Surrogate-model predictions

The Si_B substitutional defect next to a single Br atom replacing N in bulk hexagonal BN was studied in ML-predicted HSE06, where its complex binding energy, Br_N(0) + Si_B(+1) → Br_N–Si_B(+1) equals 2.64 eV.
Within estimated r2SCAN, Ta(Ga) diffusing via V(Ga) in the -1 charge state in GaN (wurtzite) is found to have a migration barrier of 2.56 eV.